Estimated by a model fitted to DFT

{"compound": "Ga2O3", "space_group": "C2/m", "system": "Au_int with charge +3, β-phase", "method": "ML-predicted r2SCAN", "migration energy [eV]": 1.06}
{"compound": "CoSi2", "space_group": "Fm-3m", "system": "Lu_Si–V_Si complex, fluorite-type", "method": "ML-r2SCAN", "migration barrier [eV]": 2.28}